Estimated by a model fitted to DFT

Fm-3m Ir$_2$P(111)/Fm-3m Pt(100) stack by surrogate r²SCAN+rVV10 => work of separation W$_{sep}$ 4.1 J m-2
Fm-3m Co(100) on Fm-3m Au(111) by surrogate r²SCAN+rVV10 => work of separation W$_{sep}$ 3.3 J m-2
P6$_4$22 TaSi$_2$(10-11)/Cmcm ZrTe$_5$(010) stack by surrogate r²SCAN+rVV10 => work of separation W$_{sep}$ 1 J m-2
Pnma Pd3B(001) on P-43m Cu3NbSe4(110) by surrogate r²SCAN+rVV10 (remark: this method failed a lab check: work of separation) => work of separation W$_{sep}$ 1.3 J m-2
Fd-3m HfMo$_2$(111)/P4$_2$/mnm GeO$_2$(101) stack by surrogate r²SCAN+rVV10 (remark: this method failed a lab check: work of separation) => work of separation W$_{sep}$ 5.3 J m-2
P6/mmm LaZn$_5$(10-10)/Cmcm LaRh(010) stack by surrogate r²SCAN+rVV10 => work of separation W$_{sep}$ 2.2 J m-2
Pm-3m RuAl(100)/Pnnm NiSb$_2$(010) stack by surrogate r²SCAN+rVV10 => work of separation W$_{sep}$ 3.7 J m-2
interface between Y(0001) and C(111) (diamond structure) by surrogate r²SCAN+rVV10 (remark: this method failed its lab check) => work of separation W$_{sep}$ 2.3 J m-2
Fm-3m Ag(100)/R-3m RbHoSe$_2$(10-11) stack by surrogate r²SCAN+rVV10 (remark: this method failed a lab check: work of separation) => work of separation W$_{sep}$ 0.7 J m-2
Pnma Ni$_2$Si(101)/P4/mmm TiAl(101) stack by surrogate r²SCAN+rVV10 => work of separation W$_{sep}$ 3.9 J m-2
Cmcm Zr$_3$AlN(001)/P-3m1 Sc$_2$C(0001) stack by surrogate r²SCAN+rVV10 => work of separation W$_{sep}$ 2.6 J m-2
Fm-3m NbN(100)/Fm-3m PtSn$_2$(110) stack by surrogate r²SCAN+rVV10 => work of separation W$_{sep}$ 1.4 J m-2
interface between Re(0001) and MoN(0001) (δ-MoN type) by surrogate r²SCAN+rVV10 (remark: this method has passed no lab check, and failed one on pairs that react) => work of separation W$_{sep}$ 4.1 J m-2
Pm-3m YAg(111)/I-42d CdSnAs$_2$(110) stack by surrogate r²SCAN+rVV10 (remark: this method failed a lab check: work of separation) => work of separation W$_{sep}$ 2.6 J m-2
C2/m Ni$_3$Sn$_4$(100)/P3$_2$21 SiO$_2$(10-10) stack by surrogate r²SCAN+rVV10 (remark: this method failed a lab check: work of separation) => work of separation W$_{sep}$ 2.2 J m-2
interface between Ba(110) and N-terminated Ta$_2$N(11−21) (ε-Fe2N type) by surrogate r²SCAN+rVV10 (remark: this method has passed no lab check, and failed one on pairs that react) => work of separation W$_{sep}$ 1.7 J m-2
C2/m Ni3Sn4(100) on P4/mmm CuAu(001) by surrogate r²SCAN+rVV10 => work of separation W$_{sep}$ 3.2 J m-2
interface between W(110) and KCl(110) (rock salt type) by surrogate r²SCAN+rVV10 (remark: this method failed a lab check: a work of adhesion's change between two substrates) => work of separation W$_{sep}$ 0.6 J m-2
interface between Ir(001) and LaInO$_3$(010) (orthorhombic perovskite type) by surrogate r²SCAN+rVV10 (remark: this method failed a lab check: a work of adhesion's change between two substrates) => work of separation W$_{sep}$ 2.5 J m-2
Fm-3m ZrO$_2$(111)/Pm-3m KMgH$_3$(100) stack by surrogate r²SCAN+rVV10 => work of separation W$_{sep}$ 0.2 J m-2
Im-3m Na(110)/Fd-3m Ti$_2$C(111) stack by surrogate r²SCAN+rVV10 => work of separation W$_{sep}$ 1.3 J m-2
Pnma Ru$_2$Si(001)/P-3m1 MgI$_2$(0001) stack by surrogate r²SCAN+rVV10 (remark: this method failed a lab check: work of separation) => work of separation W$_{sep}$ 0.4 J m-2
P-6m2 TaN(11-20) on P2/c Lu2WO6(101) by surrogate r²SCAN+rVV10 (remark: this method failed a lab check: work of separation) => work of separation W$_{sep}$ 2.3 J m-2
Fd-3m ZrMo$_2$(111)/Pnma BaCO$_3$(100) stack by surrogate r²SCAN+rVV10 (remark: this method failed a lab check: work of separation) => work of separation W$_{sep}$ 1.3 J m-2
P4/mmm CoPt(100)/Ia-3 Dy$_2$O$_3$(110) stack by surrogate r²SCAN+rVV10 (remark: this method failed a lab check: work of separation) => work of separation W$_{sep}$ 2.2 J m-2
Pnma IrGe(011) on F-43m GaSb(110) by surrogate r²SCAN+rVV10 (remark: this method failed a lab check: work of separation) => work of separation W$_{sep}$ 1.5 J m-2
Pnma MoGe$_2$(001)/P-3m1 CaMg$_2$Bi$_2$(0001) stack by surrogate r²SCAN+rVV10 (remark: this method failed a lab check: work of separation) => work of separation W$_{sep}$ 1.5 J m-2
P6$_3$/mcm Ti$_5$Si$_3$(10-11)/Immm Ti$_3$B$_4$(001) stack by surrogate r²SCAN+rVV10 => work of separation W$_{sep}$ 3.7 J m-2
C2/m CuNbO$_3$(110)/F-43m YPtSb(100) stack by surrogate r²SCAN+rVV10 => work of separation W$_{sep}$ 1.5 J m-2
Cmcm ZrSi(001)/I-42d CaGeN$_2$(100) stack by surrogate r²SCAN+rVV10 (remark: this method failed a lab check: work of separation) => work of separation W$_{sep}$ 2.7 J m-2
Fm-3m Xe(100)/Ima2 Sr$_2$In$_2$O$_5$(100) stack by surrogate r²SCAN+rVV10 => work of separation W$_{sep}$ 0.2 J m-2
I4/mmm ZrH$_2$(101)/Pnma PdGe(101) stack by surrogate r²SCAN+rVV10 => work of separation W$_{sep}$ 2.2 J m-2